Rough figures, taken from calculations and perturbed at random

Calculations on La on Hf's site next to N on O's site in HfZrO4 (space group Pc) (an ordered alloy) with approximate DFT-HSE06 yield a binding energy of the complex (La_Hf⁻ + N_O³⁺ -> (La_Hf–N_O)²⁺, positive if bound) of 1.13 eV. Calculations on the aluminum-gold pair (Al_Si–Au_Si) in diamond cubic Si with approximate DFT-HSE06 yield a binding energy of the complex (Al_Si⁻ + Au_Si⁰ -> (Al_Si–Au_Si)⁻, positive if bound) of 0.87 eV. With approximate DFT-HSE06, we obtain for the nitrogen-phosphorus pair (N_C–P_C) in 4H-SiC (space group P6₃mc) a binding energy of the complex (N_C⁺ + P_C⁺ + 2 e⁻ -> (N_C–P_C)⁰, positive if bound) of 1.02 eV. With approximate DFT-HSE06, we obtain for the magnesium-nitrogen pair (Mg_C–N_C) in cubic C (space group Fd-3m) a binding energy of the complex (Mg_C⁰ + N_C⁺ -> (Mg_C–N_C)⁺, positive if bound) of 3.11 eV. With approximate DFT-HSE06, we obtain for the fluorine-silicon pair (F_O–Si_Hf) in hafnon (HfSiO₄) a binding energy of the complex (F_O⁺ + Si_Hf²⁻ -> (F_O–Si_Hf)⁻, positive if bound) of 2.35 eV. Calculations on Al on Si's site next to Al on Si's site in α-quartz SiO2 (space group P3221) with approximate DFT-HSE06 yield a binding energy of the complex (Al_Si⁰ + Al_Si⁰ -> (Al_Si–Al_Si)⁰, positive if bound) of 0.68 eV. With approximate DFT-HSE06, we obtain for the yttrium-fluorine pair (Y_Ca–Fᵢ) in cubic CaF₂ a binding energy of the complex (Y_Ca⁺ + Fᵢ⁻ -> (Y_Ca–Fᵢ)⁰, positive if bound) of 0.91 eV. Calculations on Cl on S's site next to Mo on W's site in 2H-WS2 (space group P63/mmc) with approximate DFT-HSE06 yield a binding energy of the complex (Cl_S⁰ + Mo_W⁰ -> (Cl_S–Mo_W)⁰, positive if bound) of -0.14 eV. With approximate DFT-HSE06, we obtain for F on O's site next to Sr on La's site in rhombohedral LaAlO3 (space group R-3c) a binding energy of the complex (neutral defects, positive if bound) of 5.34 eV. Calculations on Zr on Al's site next to a vacancy of N in wurtzite AlN (space group P63mc) with approximate DFT-HSE06 yield a binding energy of the complex (neutral defects, positive if bound) of 2.23 eV. With approximate DFT-HSE06, we obtain for the cadmium-gallium pair (Cd_Ga–Gaᵢ) in hexagonal GaN a binding energy of the complex (Cd_Ga⁻ + Gaᵢ³⁺ -> (Cd_Ga–Gaᵢ)²⁺, positive if bound) of 2.13 eV. Calculations on N on O's site next to N on O's site in β-Ga2O3 (space group C2/m) with approximate DFT-HSE06 yield a binding energy of the complex (Fermi level at the host's own trapped hole's level, positive if bound) of -1.55 eV. Calculations on C on O's site next to Zn on Al's site in alpha-Al2O3 (space group R-3c) with approximate DFT-HSE06 (remark: C_O–Zn_Al(+5) may not be converged; the host may rearrange around C_O–Zn_Al(+5); C_O(+6) may not be converged) yield a binding energy of the complex (C_O⁶⁺ + Zn_Al⁻ -> (C_O–Zn_Al)⁵⁺, positive if bound) of 3 eV. Calculations on S on O's site next to interstitial Zn in wurtzite ZnO (space group P63mc) with approximate DFT-HSE06 yield a binding energy of the complex (neutral defects, positive if bound) of 0.65 eV. With approximate DFT-HSE06, we obtain for the lutetium-nitrogen pair (Lu_Hf–N_O) in monoclinic HfO₂ (remark: the host may rearrange around Lu_Hf–N_O(+2); the host may rearrange around N_O(+3)) a binding energy of the complex (Lu_Hf⁻ + N_O³⁺ -> (Lu_Hf–N_O)²⁺, positive if bound) of 1.13 eV. Calculations on Cl on O's site next to Ge on Zr's site in monoclinic ZrO2 (space group P21/c) with approximate DFT-HSE06 (remark: Cl_O–Ge_Zr(+5) may not be converged; the host may rearrange around Cl_O–Ge_Zr(+5); the host may rearrange around Cl_O(+3)) yield a binding energy of the complex (Cl_O³⁺ + Ge_Zr⁺ + h⁺ -> (Cl_O–Ge_Zr)⁵⁺, positive if bound) of 0.87 eV.